Rough figures, taken from calculations and perturbed at random

| Compound | System | Method | Remark | Result |
|---|---|---|---|---|
| m-HfO₂ | (N_O + Cuᵢ) complex | approximate HSE | the host may rearrange around N_O–Cu_i(-2) | binding energy (positive if they attract) (N_O(-1) + Cu_i(-1) → N_O–Cu_i(-2)) 0.32 eV |
| α-Al₂O₃ | (C_O + Ga_Al) complex | approximate HSE | - | binding energy (positive if they attract) (C_O(+2) + Ga_Al(0) → C_O–Ga_Al(+2)) 0.37 eV |